Estimates from a network trained on simulations for materials that may not exist (not calculations)

Formula, Space group, Case, Functional, Remark, Result
MgZnO2, Pmc21, "interstitial H, in the growth that favours it most", ML-r2SCAN with HSE06 band edges, further charges may be stable, formation energy with Fermi level at valence band top (charge +1) -1.3 eV
Y₄Pd₂Zn₅, P2/m, -, ML-DFT-r2SCAN, -, reflectance (450 nm) 48 %